Learned estimates of DFT results for materials that may not exist

With an ML model of a dielectric-dependent hybrid + SOC, we obtain for the junction between PbHfₓSn₁₋ₓO₃ (x = 0.25) and LaAlₓY₁₋ₓO₃ (x = 0.5) on a (001) YScO₃ substrate (remark: this method failed a lab check) a VBO (first layer − the second layer) of 0.63 eV.

Calculations on the neutral O vacancy in AgGa₂O₂(PO₄) (No. 15) (O-rich) with ML-r2SCAN+U yield a defect formation enthalpy ΔH_f of 3.67 eV.

With an ML model of a learned potential, we obtain for a-Si-Al-O-N (cation ratio Si:Al = 86:14, N/(N+O) = 0.07) a mass per unit volume of 2.32 g/cc.

Calculations on a neutral Al vacancy in Na3Al4Cr4 (P2/m) (Al-rich) with ML-r2SCAN+rVV10 yield a defect formation enthalpy ΔH_f of 1.46 eV.

With ML-r²SCAN, we obtain for the (-112) surface of Al2GaBi3Sb6O18 (P-1) an ionization potential (IP) of 5.63 eV.

With ML-r²SCAN, we obtain for CaGe2 (P-3m1) an incompressibility of 56 GPa.

Calculations on CsPd₂Ga₂O₈(001) surface (No. 6) with ML-r²SCAN yield a γ_surf of 0.27 J/m^2.

With ML-DD-RSH-CAM, we obtain for the P vacancy in Ge₃P₄ (No. 215) (remark: further charges may be stable) a (+1/0) level relative to the valence band maximum of 0.23 eV.

Calculations on Sr₃InGa₉Si₉Ge₂ (No. 25) with ML-r²SCAN yield an incompressibility of 68 GPa.

With ML-r²SCAN, we obtain for the interface between Y₃Si₅ and AlGaN₂(101̄0) an interface energy E_int of 0.44 J/m^2.

Calculations on a TlErS₂(0001)/InP(110) stack with ML-r2SCAN+rVV10 (remark: this method failed a lab check) yield an ideal work of separation of 0.26 J/m^2.

Calculations on Na₃Sc₁₀Zn₆Ga₃Se₂₃S₄ (No. 156) with ML-r2SCAN+rVV10 yield an incompressibility of 55 GPa.

With ML-r²SCAN, we obtain for amorphous Sb6Se89Te5 (remark: a learned potential made the glass) a static relative permittivity of 11.3.

With ML-HSE06, we obtain for W₃Se₂S₁₂(11̄0) surface (No. 1) (from the bulk band edges) an ionization potential (IP) of 5.70 eV.

With ML-r²SCAN, we obtain for Sn₃HF₅ (No. 14) an electron band mass of 1.19 m0.

With ML-r²SCAN, we obtain for Ca₂LiN (No. 166) an incompressibility of 28.7 GPa.

Calculations on Pm-3m ScPt3(100) on Pa-3 PtAs2(100) with ML-r2SCAN+rVV10 with HSE06 band edges (remark: this method failed a lab check) yield a Schottky barrier Φ_n of 0.27 eV.

With ML-r2SCAN+rVV10, we obtain for β-gallia-structured Ga₂O₃(010) covered by Ag(001) (remark: this method failed a lab check) an ideal work of separation of 1.28 J/m^2.

With ML-r2SCAN+rVV10, we obtain for AuSn₃Te₂(110) surface (No. 139) a work function Φ of 4.27 eV.

Calculations on Li₅Mo₃O₁₂ (No. 2) with ML-HSEsol (remark: without LO-TO splitting) yield a highest-frequency Γ mode without LO–TO splitting of 995 cm-1.

Calculations on ZrNb₂C (No. 65) with ML-r²SCAN yield a shear modulus of 68 GPa.

With ML-r²SCAN, we obtain for YBi₇Ge₆O₂₄ (No. 146) a shear modulus of 36.0 GPa.

With ML-HSE06, we obtain for Ca₂Sn₂SO₈(203̄) surface (No. 8) (from the bulk band edges) an ionization potential (IP) of 6.29 eV.

With ML-HSE06, we obtain for substitutional Sb on the Ge site in Be₂GeSiP₄ (No. 82) (remark: further charges may be stable) a (+1/0) level relative to the valence band maximum of 1.52 eV.